Task: estimate the ML-r²SCAN result for Ra3Cu2O6 (I4/mmm).
Answer: largest atom-resolved magnetic moment 0.55 μ_B

Q: What does ML-r²SCAN with HSE06 band edges give for vanadium incorporated on the U sublattice in Cs2UO2(P2O7) (Pmmn) (in the growth that favours it most) (remark: further charges may be stable)?
A: The formation energy in the +1 charge state with the Fermi level at the valence band maximum is 1.65 eV.